Estimates, from a fitted model

For each compound: ML-estimated heat of formation [eV/atom]; ML-estimated mean atomic volume [Å³]
H4S10SiU2: -0.9, 21
AcH3 (actinium trihydride): -0.56, 12.6
PaRu3: -0.30, 16.4
UCuGe2N2O5: -1.7, 14.6
H5Pa: -0.27, 8.9
AmAs: -1.5, 26
Y2.97Th0.03Fe5O12: -2.6, 11.9
N6U: 0.07, 15.5